Estimated by a model fitted to DFT

P2/c InNbO4(010) on F-43m LiZnN(110)
functional: ML-estimated r2SCAN+rVV10
interfacial work of separation: 1.44 J m⁻²

I-42m V3S(101) on Pm-3m HoHg(111)
functional: ML-estimated r2SCAN+rVV10
interfacial work of separation: 2.76 J m⁻²

Sb<sub>2</sub>S<sub>3</sub>(100)/Li<sub>2</sub>Te(111)
functional: ML-estimated r2SCAN+rVV10
interfacial work of separation: 0.3 J m⁻²

NbTe<sub>4</sub>(100)/CaSe(100)
functional: ML-estimated r2SCAN+rVV10
remark: this method failed a lab check: work of separation
interfacial work of separation: 0.31 J m⁻²

BaB<sub>2</sub>O<sub>4</sub>(11-20)/RbHoS<sub>2</sub>(0001)
functional: ML-estimated r2SCAN+rVV10
interfacial work of separation: 0.68 J m⁻²

Os(0001)/SrBiO<sub>3</sub>(011)
functional: ML-estimated r2SCAN+rVV10
remark: this method failed a lab check: work of separation
interfacial work of separation: 1.78 J m⁻²

P42/mnm SnO2(110) on 4H SiC(10-10)
functional: ML-estimated r2SCAN+rVV10
interfacial work of separation: 2.44 J m⁻²

NbIr<sub>3</sub>(111)/Hf<sub>3</sub>AlN(001)
functional: ML-estimated r2SCAN+rVV10
interfacial work of separation: 4.56 J m⁻²

Ir(100)/Pt<sub>2</sub>Si(100)
functional: ML-estimated r2SCAN+rVV10
interfacial work of separation: 4.31 J m⁻²

Pm-3m TbZn(110) on Pm-3m NiAl(111)
functional: ML-estimated r2SCAN+rVV10
interfacial work of separation: 3.16 J m⁻²

Th(111)/HfRu(110)
functional: ML-estimated r2SCAN+rVV10
interfacial work of separation: 3.23 J m⁻²

NbIr(110)/ScAl<sub>3</sub>(110)
functional: ML-estimated r2SCAN+rVV10
interfacial work of separation: 4.12 J m⁻²

ThSe(100)/YGa<sub>2</sub>(10-11)
functional: ML-estimated r2SCAN+rVV10
interfacial work of separation: 1.41 J m⁻²

Nb<sub>3</sub>Al<sub>2</sub>C(110)/LiTl(110)
functional: ML-estimated r2SCAN+rVV10
interfacial work of separation: 1.93 J m⁻²

Ti<sub>2</sub>C(110)/Tl(10-11)
functional: ML-estimated r2SCAN+rVV10
interfacial work of separation: 2.59 J m⁻²

ThCl<sub>4</sub>(101)/tetragonal GeO<sub>2</sub>(100)
functional: ML-estimated r2SCAN+rVV10
interfacial work of separation: 0.25 J m⁻²

YRh<sub>2</sub>(110)/Ag<sub>3</sub>AsSe<sub>3</sub>(11-20)
functional: ML-estimated r2SCAN+rVV10
remark: this method failed a lab check: work of separation
interfacial work of separation: 2.24 J m⁻²

Pd<sub>4</sub>Se(001)/PdCu<sub>3</sub>(110)
functional: ML-estimated r2SCAN+rVV10
interfacial work of separation: 3.51 J m⁻²

B<sub>13</sub>C<sub>2</sub>(01-12)/Bi<sub>2</sub>GeO<sub>5</sub>(100)
functional: ML-estimated r2SCAN+rVV10
remark: this method failed a lab check: work of separation
interfacial work of separation: 3.45 J m⁻²

TiAl<sub>3</sub>(001)/Sr<sub>3</sub>Ti<sub>2</sub>O<sub>7</sub>(001)
functional: ML-estimated r2SCAN+rVV10
remark: this method failed a lab check: work of separation
interfacial work of separation: 2.08 J m⁻²

Cr<sub>2</sub>AlC(0001)/LaS(100)
functional: ML-estimated r2SCAN+rVV10
interfacial work of separation: 2.14 J m⁻²

Ti<sub>3</sub>AlC(100)/ThTe(100)
functional: ML-estimated r2SCAN+rVV10
interfacial work of separation: 3.05 J m⁻²

TiSe(10-10)/TbMg(100)
functional: ML-estimated r2SCAN+rVV10
interfacial work of separation: 2.07 J m⁻²

TaB(001)/CaTe(100)
functional: ML-estimated r2SCAN+rVV10
remark: this method failed a lab check: work of separation
interfacial work of separation: 1.66 J m⁻²